Surrogate-model predictions

Q: What does ML-r²SCAN+rVV10 give for L12 NbRh₃(111)/cubic Ir(100)?
A: The work of separation is 5.58 J/m2.

Q: What does ML-r²SCAN+rVV10 give for orthorhombic NbB(010)/cubic Ir(110)?
A: The work of separation is 5.72 J/m2.

Task: estimate the ML-r²SCAN+rVV10 result for fcc Cu(111)/cubic YbHg(111).
Answer: work of separation 2.35 J/m2

Task: estimate the ML-r²SCAN+rVV10 result for hexagonal Cd(101̄0)/monoclinic Ni₃Sn₄(001).
Answer: work of separation 1.52 J/m2